Estimated by a model fitted to DFT

* sinoite (Si2N2O), calcium substituting for silicon paired with lutetium substituting for silicon: estimated HSE06 Eb (Ca_Si× + Lu_Si× -> (Ca_Si-Lu_Si)×, > 0 is attractive) 1.2 eV
* Mg1 O1, lithium substituting for magnesium paired with the carbon interstitial: ML-HSE06 Eb (Li_Mg′ + C_i× -> (Li_Mg-C_i)′, > 0 is attractive) 0.64 eV
* alpha-SnO in P4/nmm, Si on O's site next to Sr on Sn's site: estimated HSE06 Eb (neutral pair from neutral constituents, > 0 is attractive) -0.02 eV
* HfO2 in Pca21, B on Hf's site next to interstitial Cu: ML-predicted HSE06 Eb (B_Hf′ + Cu_i• -> (B_Hf-Cu_i)×, > 0 is attractive) 1.59 eV